# Estimates from a network trained on simulations for known or invented materials (not simulated directly)

ML-HSE06 + spin-orbit coupling run on In₀.₃₁₂₅Ga₀.₆₈₇₅As₀.₂₅Sb₀.₇₅/ZnTe heterojunction, pseudomorphic on GaSb(001) (remark: this method failed a lab check) finished: VBO (first layer − the second layer) = 0.64 eV
ML-HSE06 + spin-orbit coupling run on GaP₀.₆₈₇₅Sb₀.₃₁₂₅/Zn₀.₈₇₅Mg₀.₁₂₅Se₀.₇₅Te₀.₂₅ heterojunction, pseudomorphic on ZnSe(001) (remark: this method failed a lab check) finished: VBO (first layer − the second layer) = 0.70 eV
ML-HSE06 + spin-orbit coupling run on MgS₀.₄₃₇₅Te₀.₅₆₂₅/AlAs₀.₄₃₇₅Sb₀.₅₆₂₅ heterojunction, pseudomorphic on GaSb(001) (remark: this method failed a lab check) finished: VBO (first layer − the second layer) = -1.23 eV
ML-HSE06 + spin-orbit coupling run on AlAs₀.₀₆₂₅Sb₀.₉₃₇₅/CdSe₀.₉₃₇₅Te₀.₀₆₂₅ heterojunction, pseudomorphic on InP(001) (remark: this method failed a lab check) finished: VBO (first layer − the second layer) = 1.13 eV
ML-HSE06 + spin-orbit coupling run on Si/Si0.03125Ge0.875Sn0.09375 on GaAs(001) (remark: this method failed a lab check) finished: VBO (first layer − the second layer) = -0.80 eV
ML-HSE06 + spin-orbit coupling run on Al₀.₈₁₂₅Ga₀.₁₈₇₅As/Al₀.₁₈₇₅Ga₀.₈₁₂₅P heterojunction, pseudomorphic on GaAs(001) (remark: this method failed a lab check) finished: VBO (first layer − the second layer) = -0.07 eV
ML-HSE06 + spin-orbit coupling run on GaAs₀.₃₁₂₅Sb₀.₆₈₇₅/In₀.₆₈₇₅Ga₀.₃₁₂₅P heterojunction, pseudomorphic on InAs(001) (remark: this method failed a lab check) finished: VBO (first layer − the second layer) = 0.62 eV
ML-HSE06 + spin-orbit coupling run on In₀.₁₈₇₅Al₀.₁₈₇₅Ga₀.₆₂₅As₀.₅Sb₀.₅/In₀.₅Al₀.₅As heterojunction, pseudomorphic on InAs(001) (remark: this method failed a lab check) finished: VBO (first layer − the second layer) = 0.46 eV
ML-HSE06 + spin-orbit coupling run on Zn₀.₉₃₇₅Cd₀.₀₆₂₅Se/Al₀.₀₆₂₅Ga₀.₉₃₇₅As heterojunction, pseudomorphic on GaAs(110) (remark: this method failed a lab check) finished: VBO (first layer − the second layer) = -0.90 eV
ML-HSE06 + spin-orbit coupling run on GaAs₀.₅Sb₀.₅/In₀.₄₃₇₅Ga₀.₅₆₂₅As₀.₃₇₅Sb₀.₆₂₅ heterojunction, pseudomorphic on InAs₀.₅Sb₀.₅(001) (remark: this method failed a lab check) finished: VBO (first layer − the second layer) = 0.10 eV
ML-HSE06 + spin-orbit coupling run on GaAs₀.₂₅Sb₀.₇₅/In₀.₂₅Al₀.₆₈₇₅Ga₀.₀₆₂₅As heterojunction, pseudomorphic on InP(001) (remark: this method failed a lab check) finished: VBO (first layer − the second layer) = 0.95 eV
ML-HSE06 + spin-orbit coupling run on Hg0.5Zn0.5S/InAs0.625P0.1875Sb0.1875 on Ge(110) (remark: this method failed a lab check) finished: VBO (first layer − the second layer) = -1.55 eV